Estimated by a model fitted to DFT

When Cr on C's site next to Sc on Si's site in 4H-SiC in P63mc is calculated with surrogate HSE06 (remark: shallow levels aren't counted), the 0/-1 level relative to the VBM is 2.32 eV.
When vacancy-mediated Se diffusion in HfO2 in Pca21 (polar orthorhombic, on O's site, paired with a vacancy of O, charge 0) is calculated with ML-estimated r2SCAN, the long-range migration barrier is 2.93 eV.